Estimates, from a fitted model

Columns: ML-estimated volume per atom [Å³ per atom]; ML-estimated linear thermal expansion coefficient [×10⁻⁶ K⁻¹]; ML-estimated volume modulus [GPa]
TbSnLi 23.3 14.8 57
Rb2AgAs [Cmcm] 32.9 37.0 18.6
Au6B5O15F3 12.92 15.4 39.7
KFeAs3Hf6P6 20.0 9.9 94
LiGaGeH2O5 11.11 10.6 53
Li2Sr0.01Ba0.99Si [Pmmn] 24.9 20.5 29.0
CuH6AuTe5N3O 17.34 20.5 20.8
Na2Sr3In4F20 13.88 19.5 60